These calculated values have been blurred a little, so none is exact.

As for migration of the N_O–V_O pair in beryllium oxide (BeO) (P6_3mc, no. 186, wurtzite, -1 charge state) (remark: At the highest saddle the closed shell isn't the lowest electronic state), the maximum E_saddle among steps that move the dopant with approximate r2SCAN comes out at about 5.40 eV.
Going by approximate r2SCAN, the relative energy (Ge site in the 7th atomic layer of Ge vs. main interface site) for the GaAs/Ge(001) heterojunction with P replacing an interfacial Ge atom (1.55 × 10¹⁴ atoms per square centimeter) should be 0.17 eV.
For a system consisting of a film of Fd-3m Bi2Ru2O7 (111) on Fm-3m GeTe (111) (remark: this method failed a lab check: a barrier's change between two metals on one substrate), the approximate r2SCAN+rVV10 with HSE06 band edges Schottky barrier to the valence band is about -0.9 eV.
In this work, the valence band step from SnSe to RuAs2 for a film of Pnnm RuAs2 (101) on Cmcm SnSe (010) at the approximate r2SCAN+rVV10 with HSE06 band edges level is about -0.4 eV.
Q: What is the approximate dielectric-dependent hybrid + spin-orbit coupling conduction band step from β-Al1.5In0.5O3 to β-AlGaO3 for β-(Al0.75In0.25)2O3/β-AlGaO3, (010) orientation, at the in-plane lattice constant of β-AlGaO3? A: about 0.38 eV.
Method: approximate r2SCAN; property: unrelaxed W_sep; structure: a crystalline MoNb electrode on amorphous ZrO2, with 7 interfacial O atoms per nm² (remark: a learned potential made the glass); value: about 2.8 J/m².
The approximate r2SCAN+rVV10 value of the work of separation per unit area for Pnma Np (001) covered by Fm-3m NdTe (100) is about 2.28 J/m².
Result for interstitial O in HfZrO4 (Pc, an ordered alloy) (remark: the host may rearrange around O_i(+2)), approximate PBE0 level, (2+/0) charge transition level above the VBM: 0.86 eV.
In the case of a film of Pm-3m YPd3 (110) on R-3m LiRhO2 (10-14) (remark: this method failed a lab check: a barrier's change between two metals on one substrate), the Schottky barrier to the conduction band from approximate r2SCAN+rVV10 with HSE06 band edges is 2.08 eV.
The approximate r2SCAN number for the interface segregation energy E_seg with respect to bulk Ge of interstitial Li at the Si0.5Ge0.5/Ge(001) interface (1.55 × 10¹⁴ atoms per square centimeter) (remark: the alloy is an ordered stand-in) is about -0.05 eV.
We consider a pair made of a C-for-O substitution and a Ca-for-Ga substitution in beta-gallium oxide, for which the approximate HSE06 metastable (0/-) charge transition level above the VBM is 3.7 eV.
The short answer is that the approximate r2SCAN 3D migration energy Em (upper bound) for Ge migration by the vacancy mechanism in TiO2 (P42/mnm, rutile, on Ti's site, paired with a vacancy of Ti, charge -4) is 2.22 eV.
Property: conduction band step from In0.4375Ga0.5625P to GaAs; system: InGaP (43.75% In)/GaAs, (001) orientation, at the in-plane lattice constant of AlAs0.625P0.375; approximate HSE06 + spin-orbit coupling value: about -0.33 eV.
In the case of a vertical MoTeSe/HfS2 heterostructure of monolayers, the conduction band step from HfS2 to MoTeSe from approximate r2SCAN+rVV10 with HSE06 band edges is about 0.77 eV.
Modelling silicon contacted by amorphous Ti0.33Si0.67 (sample 1) with Ga in place of Si at site 1 of plane 4 (4 neighboring Si atoms) with approximate HSE06 + spin-orbit coupling, one finds that the ΦBn shift is 0.8 eV.
Our approximate HSE06 estimate of the E_bind for neutral pair from neutral constituents (positive = bound) for N on O's site next to Y on Hf's site in monoclinic HfO2 (P21/c) is about 1.83 eV.
Result for Pb in place of Ge or Si at the interface of Ge on Si(001) (1.69×10¹⁴ per cm²), approximate r2SCAN level, energy difference ΔE (substitutional site in the 3rd Si atomic plane minus main interfacial site): 0.1 eV.
